Estimated by a model fitted to DFT

compound & functional & remark & work of separation [J/m^2] \\
\hline
rhombohedral LiPb(10-11) on top of orthorhombic PtGe(001) & estimated r2SCAN+rVV10 & - & 1.8 \\
tetragonal Pt$_3$Ge(101) on top of trigonal MgBr$_2$(0001) & estimated r2SCAN+rVV10 & this method failed a lab check: work of separation & 0.4 \\
β′-NbRu(111) on top of orthorhombic Pd$_3$Te$_2$(010) & estimated r2SCAN+rVV10 & - & 3.4 \\
orthorhombic Pt$_3$Ge$_2$(001) on top of orthorhombic Cu$_2$GeTe$_3$(101) & estimated r2SCAN+rVV10 & - & 1.1 \\
antifluorite K$_2$S(110) on top of rhombohedral LaAlO$_3$(11-20) & estimated r2SCAN+rVV10 & - & 0.8 \\
tetragonal CoGa$_3$(111) on top of C15 MgCu$_2$(111) & estimated r2SCAN+rVV10 & - & 2.6 \\
hexagonal Ta$_2$GaC(0001) on top of thortveitite-type In$_2$Si$_2$O$_7$(110) & estimated r2SCAN+rVV10 & this method failed a lab check: work of separation & 2.9 \\
Fm-3m ScB12(110) on R-3m B6P(10-11) & estimated r2SCAN+rVV10 & this method failed a lab check: work of separation & 4.3 \\
cubic Yb(100) on top of monoclinic Bi$_2$Se$_3$O$_{10}$(110) & estimated r2SCAN+rVV10 & this method failed a lab check: work of separation & 2 \\
fluorite-type CeO$_2$(111) with a Pb(001) overlayer & estimated r2SCAN+rVV10 & this method failed a lab check: a work of adhesion's change between two substrates & 0.7 \\
hexagonal V$_2$AlC(10-10) on top of hexagonal La(0001) & estimated r2SCAN+rVV10 & - & 2.2 \\
cubic LaMg(110) on top of orthorhombic HfSi$_2$(021) & estimated r2SCAN+rVV10 & - & 2.4 \\
MAX-phase Ti$_2$AlN(0001) on top of trigonal La$_2$O$_3$(01-11) & estimated r2SCAN+rVV10 & this method failed a lab check: work of separation & 1.7 \\
CsCl-type PrHg(110) on top of hexagonal MoN(10-10) & estimated r2SCAN+rVV10 & - & 2.8 \\
bcc W(110) on top of C15 YRh$_2$(111) & estimated r2SCAN+rVV10 & - & 4.1 \\
orthorhombic IrGe(011) on top of wurtzite-derived Zn$_2$PN$_3$(100) & estimated r2SCAN+rVV10 & this method failed a lab check: work of separation & 1.6 \\
tetragonal Ba$_2$ZrO$_4$(001) on top of tetragonal NaMgAs(101) & estimated r2SCAN+rVV10 & - & 1.4 \\
hexagonal Co(0001) on top of tetragonal AgTaF$_6$(001) & estimated r2SCAN+rVV10 & this method failed a lab check: work of separation & 0.8 \\
tetragonal Sr$_2$Nb$_5$O$_9$(001) on top of rock-salt KF(100) & estimated r2SCAN+rVV10 & this method failed a lab check: work of separation & 0.8 \\
cubic LaB$_6$(111) on top of tetragonal Zr$_2$Ni(110) & estimated r2SCAN+rVV10 & - & 3 \\
fcc Ni(111) on top of cubic BaNbO$_3$(100) & estimated r2SCAN+rVV10 & - & 2.5 \\
fcc Ag(111) on top of hexagonal BaAgP(0001) & estimated r2SCAN+rVV10 & this method failed a lab check: work of separation & 0.7 \\
fcc Ag(111) on top of scheelite CaWO$_4$(101) & estimated r2SCAN+rVV10 & this method failed a lab check: work of separation & 0.5 \\
wurtzite CuI(10-10) on top of trigonal CaCd$_2$Sb$_2$(10-11) & estimated r2SCAN+rVV10 & - & 0.4 \\
Ga-terminated 211 MAX-type Ti$_2$GaC(0001) with an AgMg(110) overlayer & estimated r2SCAN+rVV10 & this method has passed no lab check, and failed one on pairs that react & 2.2 \\
cubic ZrRh$_3$(111) on top of trigonal Ag$_2$BaS$_2$(0001) & estimated r2SCAN+rVV10 & this method failed a lab check: work of separation & 1.8 \\
cubic ZrN(100) on top of orthorhombic TiSi(001) & estimated r2SCAN+rVV10 & - & 2.3 \\
hexagonal Sc$_5$Ge$_3$(0001) on top of cubic ZnSe(100) & estimated r2SCAN+rVV10 & this method failed a lab check: work of separation & 2 \\
orthorhombic OsP$_2$(001) on top of rhombohedral Ba$_3$As$_2$O$_8$(0001) & estimated r2SCAN+rVV10 & - & 0.8 \\
hexagonal TaSi$_2$(0001) on top of cubic NaCl(100) & estimated r2SCAN+rVV10 & this method failed a lab check: work of separation & 0.7 \\
ζ-Fe2N-type W$_2$C(101) with a Ca(111) overlayer & estimated r2SCAN+rVV10 & this method has passed no lab check, and failed one on pairs that react & 2.5 \\
hexagonal LiPd(10-11) on top of cubic Si(110) & estimated r2SCAN+rVV10 & this method failed a lab check: work of separation & 2.7 \\